Rough figures, taken from calculations and perturbed at random.

Checked the approximate r2SCAN+rVV10 with HSE06 band edges valence band step from MoSeTe to WSeS for a MoSeTe/WSeS heterobilayer (remark: this method failed a lab check: barrier for holes) and got -0.8 eV.
In this work, the valence band step from HfSeS to HfS2 for a HfSeS/HfS2 heterobilayer (remark: this method failed a lab check: barrier for holes) at the approximate r2SCAN+rVV10 with HSE06 band edges level is -0.56 eV.
Approximate r2SCAN+rVV10 with HSE06 band edges | HfS2 on GaS (remark: this method failed a lab check: barrier for holes) | valence band step from HfS2 to GaS | 0.30 eV
The approximate r2SCAN+rVV10 with HSE06 band edges value of the valence band step from PbFI to HfSe2 for PbFI on HfSe2 (remark: this method failed a lab check: barrier for holes) is about 1.26 eV.
The approximate r2SCAN+rVV10 with HSE06 band edges functional places the valence band step from WTe2 to PdSe2 for a WTe2/PdSe2 heterobilayer (remark: this method failed a lab check: barrier for holes) at about -0.96 eV.
